Surrogate-model predictions

Formula, Functional, Remark, Work of separation W_sep [J m-2]
Be(10-10) (P63/mmc) on a NiSi(111) (Pnma) substrate, ML-r2SCAN+rVV10, -, 3.34
PaN(100) (Fm-3m) on a Cu3TaS4(100) (P-43m) substrate, ML-r2SCAN+rVV10, this method failed a lab check: work of separation, 1.72
LaOBr(001) (P4/nmm) on a Ba2PCl(10-14) (R-3m) substrate, ML-r2SCAN+rVV10, -, 0.34
I41/a SrZnF4(101) on Pnma SrGd2O4(001), ML-r2SCAN+rVV10, -, 1.42
PrMg2(100) (Fd-3m) on a MgAg(100) (Pm-3m) substrate, ML-r2SCAN+rVV10, -, 2.05
TiGa3(112) (I4/mmm) on a HfO2(100) (P42/nmc) substrate, ML-r2SCAN+rVV10, this method failed a lab check: work of separation, 1.39
BiOBr(001) (P4/nmm) on a CaF2(110) (Fm-3m) substrate, ML-r2SCAN+rVV10, -, 0.23
PtGe(011) (Pnma) on a Cu6Sn5(001) (C2/c) substrate, ML-r2SCAN+rVV10, -, 1.97
film of Pt(001) on YOF(0001), ML-r2SCAN+rVV10, this method failed a lab check: a work of adhesion's change between two substrates, 0.5
LaAlO3(10-14) (R-3c) on a NdAlO3(10-14) (R-3c) substrate, ML-r2SCAN+rVV10, -, 3.67
HfN(100) (Fm-3m) on a HgCdTe2(001) (P-4m2) [zincblende (100)] substrate, ML-r2SCAN+rVV10, this method failed a lab check: work of separation, 1.3
La2Si2O7(001) (P21/c) on a Cu2ZnGeSe4(001) (I-42m) substrate, ML-r2SCAN+rVV10, -, 0.69
film of La(111) on Al-terminated LiAlO2(101), ML-r2SCAN+rVV10, this method failed a lab check: a work of adhesion's change between two substrates, 2.17
Pnma SrHfO3(001) on P31c Si3N4(10-10), ML-r2SCAN+rVV10, -, 3.67
Pm-3m KZnF3(100) on Pm-3m SrZrO3(100), ML-r2SCAN+rVV10, -, 2.35
P-4m2 AlInP2(100) [zincblende (110)] on P4/nmm ThOS(001), ML-r2SCAN+rVV10, -, 0.92
Pm-3m TiIr3(111) on I-42d CuBSe2(103), ML-r2SCAN+rVV10, this method failed a lab check: work of separation, 1.85
Ba3SiO5(001) (I4/mcm) on a SiO2(001) (I-42d) substrate, ML-r2SCAN+rVV10, -, 2.76
P41212 Ti5Si4(100) on Pm-3m CoGa(111), ML-r2SCAN+rVV10, -, 4.83
Cmcm ZrGe2(010) on P63/mmc PtSn(10-10), ML-r2SCAN+rVV10, -, 1.83
Fm-3m ZrB12(110) on P21/c TaON(100), ML-r2SCAN+rVV10, this method failed a lab check: work of separation, 2.19
HfTe2(0001) (P-3m1) on a BaTiO3(100) (P4mm) substrate, ML-r2SCAN+rVV10, this method failed a lab check: work of separation, 0.43
TmAu(110) (Pm-3m) on an InTaO4(010) (P2/c) substrate, ML-r2SCAN+rVV10, this method failed a lab check: work of separation, 2.41
YGa2(0001) (P6/mmm) on a MgF2(110) (P42/mnm) substrate, ML-r2SCAN+rVV10, this method failed a lab check: work of separation, 0.86